According to ML-r²SCAN+rVV10, Fm-3m TiN(100) on Pnma TlF3(010) (remark: this method failed a lab check) has a work of separation of 3.26 J/m^2.
At the ML-r²SCAN level, Al$_4$CdO$_7$ (space group C2/c, no. 15) shows a static dielectric constant of 8.0.
According to ML-r²SCAN+rVV10, a film of CuPd (110) on WO$_2$ (111) (remark: this method failed a lab check) has a work of separation of 1.89 J/m^2.
According to ML-r²SCAN, the interface between MgIr$_2$ and Ga$_2$AsSb (001) has an interface energy of 0.53 J/m^2.
At the ML-r²SCAN+rVV10 with HSE06 band edges level, Ga (010)/single-layer antimonene (remark: this method failed a lab check) shows an n-type Schottky barrier height of 0.78 eV.
According to ML-r²SCAN, V$_3$CaNSe$_4$ (space group P3m1, no. 156) has an estimated band gap of 0.00 eV.
At the ML-r²SCAN level, a (201)-oriented Ca$_5$PdLa surface (space group P4/mmm, no. 123) shows a surface energy per unit area of 0.58 J/m^2.
At the ML-r²SCAN level, amorphous Mg50Si39La11 oxide (remark: a learned potential made the glass) shows a formation energy per atom (ΔE$_f$) of -3.04 eV atom⁻¹.
At the ML-r²SCAN+rVV10 level, C$_{17}$H$_{18}$O$_4$ (space group Cc, no. 9) shows an effective hole mass of 12.6 m₀.
According to ML-r²SCAN+rVV10, amorphous germanium-silicon-antimony-sulfur (9 at.% Ge, 10 at.% Si, 32 at.% Sb and 49 at.% S) (remark: a learned potential made the glass) has an E-modulus of 21.0 GPa.
According to ML-r²SCAN+rVV10 with HSE06 band edges, Mo (110)/single-layer ZrS$_2$ (remark: this method failed a lab check) has an n-type Schottky barrier height of 0.55 eV.
According to ML-r²SCAN, Y in the Ag matrix (T = 700 K) has a free energy of grain boundary segregation of -0.39 eV.
At the ML-r²SCAN+rVV10 with HSE06 band edges level, Hf (0001)/single-layer MoSi$_2$N$_4$ (remark: this method failed a lab check) shows an n-type Schottky barrier height of 0.14 eV.
At the ML-r²SCAN+rVV10 level, InPbCsCl$_6$ (space group P312, no. 149) shows an electron effective mass of 1.39 m₀.
According to ML-r²SCAN+rVV10, bilayer MoO$_2$Cl$_2$ (remark: this method failed a lab check) has a work of separation of 0.199 J/m^2.
At the ML-r²SCAN+rVV10 level, Au(001) on LaAlO3(10−10) (rhombohedral perovskite structure) (remark: this method failed a lab check) shows a work of separation of 0.82 J/m^2.
At the ML-r²SCAN level, Pt$_3$Ni$_3$Ga$_2$Hf$_4$Lu (space group P4, no. 75) shows a Drude plasma energy ħΩ_p of 2.80 eV.
At the ML-HSE06 level, amorphous Mg48Si36Sr16 oxynitride with 37% N (remark: a learned potential made the glass) shows an estimated E$_{gap}$ (incl. tail states) of 3.66 eV.
According to ML-r²SCAN with HSE06 band edges, the interface between ZrPd$_3$ and SiGe (110) (remark: this method failed a lab check) has an n-type Schottky barrier height of 0.67 eV.
At the ML-r²SCAN level, Ir in the Mo matrix (T = 650 K) shows a free energy of grain boundary segregation of -1.27 eV.
According to ML-r²SCAN, a (110)-oriented VPdSrO$_5$ surface (space group P-1, no. 2) (from the bulk band edges) has an ionization potential (IP) of 5.84 eV.
According to ML-r²SCAN+rVV10 with HSE06 band edges, a cubic CdTe (110)/orthorhombic Sb$_2$Te$_3$ (100) junction has a ΔE$_v$ (CdTe relative to Sb$_2$Te$_3$) of -0.18 eV.
According to ML-r²SCAN+rVV10, the (211) surface of Mg2ZnBi2 (space group Ibam) has a WF of 4.17 eV.
At the ML-r²SCAN+rVV10 level, Fm-3m ThGe(100) on Pnma ScAlO3(100) (remark: this method failed a lab check) shows a work of separation of 1.27 J/m^2.